Estimates for ideal, clean interfaces

a film of Sn (101) on Ba2ZrO4 (110) was studied in ML-estimated r2SCAN+rVV10 (remark: this method failed a lab check: work of separation), where its work of separation equals 0.77 J/m².

a film of ThN (100) on BeTe (100) was studied in ML-estimated r2SCAN+rVV10 (remark: this method failed a lab check: work of separation), where its work of separation equals 1.66 J/m².

Within ML-estimated r2SCAN+rVV10, a film of Ni3N (0001) on MoSi2 (110) is found to have a work of separation of 4.78 J/m².

a film of IrSi (010) on MnSb (10-10) was studied in ML-estimated r2SCAN+rVV10, where its work of separation equals 2.19 J/m².

a film of B6O (0001) on Li2Te (111) was studied in ML-estimated r2SCAN+rVV10, where its work of separation equals 0.73 J/m².

Within ML-estimated r2SCAN+rVV10, Cr (110) deposited on orthorhombic perovskite-structured SrSnO3 (001) (remark: this method failed a lab check: a work of adhesion's change between two substrates) is found to have a work of separation of 3.46 J/m².

Within ML-estimated r2SCAN+rVV10, a film of bcc W (100) on hexagonal La (0001) is found to have a work of separation of 3.47 J/m².

Within ML-estimated r2SCAN+rVV10, Os (0001) deposited on rock salt-structured TiC (001) (remark: this method has passed no lab check, and failed one on pairs that react) is found to have a work of separation of 3.7 J/m².

a film of NbRh3 (110) on CaBr2 (110) was studied in ML-estimated r2SCAN+rVV10 (remark: this method failed a lab check: work of separation), where its work of separation equals 0.78 J/m².

a film of Ba2NF (10-14) on Sr2Ge (001) was studied in ML-estimated r2SCAN+rVV10, where its work of separation equals 0.69 J/m².

a film of ScAl3 (100) on Ca (100) was studied in ML-estimated r2SCAN+rVV10, where its work of separation equals 1.76 J/m².

Within ML-estimated r2SCAN+rVV10, Mo(110) on BaF2(111) (fluorite structure) (remark: this method failed a lab check: a work of adhesion's change between two substrates) is found to have a work of separation of 0.67 J/m².

Pm-3m YZn(100) on I-42d CuInSe2(101) was studied in ML-estimated r2SCAN+rVV10 (remark: this method failed a lab check: work of separation), where its work of separation equals 2.69 J/m².

a film of Co2MnGa (100) on Cu3TaSe4 (100) was studied in ML-estimated r2SCAN+rVV10 (remark: this method failed a lab check: work of separation), where its work of separation equals 1.74 J/m².

Within ML-estimated r2SCAN+rVV10, a film of SiTe2 (01-11) on Ni2In3 (01-11) is found to have a work of separation of 1.07 J/m².

Within ML-estimated r2SCAN+rVV10, a film of NbAs2 (20-1) on Mo3Te4 (11-20) is found to have a work of separation of 0.62 J/m².